Within ML-r2SCAN+rVV10, LaSe(100) on rhombohedral InSe(0001) (remark: this method failed a lab check) is found to have a work of separation of 0.9 J/m².
The v_Y^{×} defect in monoclinic Zn9Pd3Y (C2/m) (Y-rich chemical potentials) was studied in ML-r2SCAN, where its defect formation energy equals 3.3 eV.